Estimates, from a fitted model

Columns: ML-estimated Debye temperature θ_D [K]; ML-estimated atomic volume Ω [Å³/atom]; ML-estimated melting temperature T_m [kelvins]
Mg₆Sb₄GeSe₁₈: 210 26.1 987
K₇SrLu₂Yb₁₅O₃₀: 354 14.71 2143
Ca2MgNbCu2: 270 22.5 905
YRe₆CuSn₆Ga₂: 302 18.64 1599
NiS₂O₆: 374 12.65 860
NaNiGe₃ [I4mm]: 292 17.89 875
LaNi₁₄AsIr₂Rh: 373 12.64 1580
GdS3: 263 21.2 1437
ZrYbGe: 260 22.3 1918
Si1.9Ge0.1H2O3: 373 12.69 553
Lu₄GeS₈: 272 21.4 1679
SrGeN₂: 402 14.65 1807
DyPt₂Si₁.₈B₀.₂: 248 16.51 1858
ScNb₂: 233 19.84 1893
Lu₀.₉₁Sc₀.₀₉MnGe: 308 18.39 1690
Sr₃Si₃Fe₂O₁₂: 597 12.06 1758
Ba₃S₉Ta₂Zn: 240 23.9 1525
NdScIn₂ [Cmcm]: 222 25.6 1458
GdCoGa₅: 353 17.36 1322
LiBaRh: 161 24.5 862
OsSb₃: 268 23.7 1415
ZrNiPd: 302 15.49 1565
Ge₂NaP₂: 314 21.9 961
Nd₄Te₃F₄: 259 22.3 1762